Output of a DFT surrogate for real and hypothetical materials (not simulated directly)

K2MgBr2Cl2 (I4/mmm); ML-DFT (r2SCAN); non-SOC r2SCAN band gap 5.17 eV